Neural-network predictions for materials that may not exist:

Within ML-r2SCAN meta-GGA, a-Si19As33Sb31Se17 (at.%) (remark: a learned potential made the glass) is found to have an ε_s of 19.6.

Within ML-r2SCAN+rVV10, K2PtCl4 (P4/mmm) is found to have a modulus of elasticity in shear of 9.8 GPa.